At the ML-r2SCAN meta-GGA level, CoFe2Ru (R3m) shows an ε2^inter(0.5 eV) of 81. According to ML-r2SCAN meta-GGA, WNi₂ (No. 71) has an ε2^inter(0.5 eV) of 32. According to ML-r2SCAN meta-GGA, YGa₂FeSi₄ (No. 7) has an ε2^inter(0.5 eV) of 40. At the ML-r2SCAN meta-GGA level, La₇Zn₂B₃Rh (No. 160) shows an ε2^inter(0.5 eV) of 80. According to ML-r2SCAN meta-GGA, ScZn₃Ga₂ (No. 63) has an ε2^inter(0.5 eV) of 67. At the ML-r2SCAN meta-GGA level, La₄MgRu (No. 216) shows an ε2^inter(0.5 eV) of 110. At the ML-r2SCAN meta-GGA level, Sc₂CuAg (No. 38) shows an ε2^inter(0.5 eV) of 82. According to ML-r2SCAN meta-GGA, Sr₂Rh₄ZnAl₃ (No. 115) has an ε2^inter(0.5 eV) of 64. At the ML-r2SCAN meta-GGA level, Sr6Y2Al3Ni4S (P21/m) shows an ε2^inter(0.5 eV) of 55. According to ML-r2SCAN meta-GGA, Y2Mo2C3 (C2/m) has an ε2^inter(0.5 eV) of 41. According to ML-r2SCAN meta-GGA, Ni5Zn2Si (I4/mmm) has an ε2^inter(0.5 eV) of 55. At the ML-r2SCAN meta-GGA level, Ti₂NiMg (No. 2) shows an ε2^inter(0.5 eV) of 69.